Surrogate-model predictions

sapphire (Al₂O₃), interstitial Ni atom complexed with a F-for-O substitution by ML-predicted HSE06 -> Eb (neutral defects, positive = bound) 1.45 eV
4H-SiC [P63mc], Si on C's site next to Sn on C's site by surrogate HSE06 (remark: shallow levels aren't counted) -> (+/0) charge transition level above the VBM 1.18 eV